# Values estimated by a neural network for possibly hypothetical materials (not calculations)

When ordered La6Bi3Te0.5Se0.5As2 (P-1) is calculated with ML-r2SCAN+rVV10, the ħω_p (max) is 1.78 eV.
When AuTaO3 (C2/m) is calculated with ML-HSE, the refractive index anisotropy (Δn) is 0.175.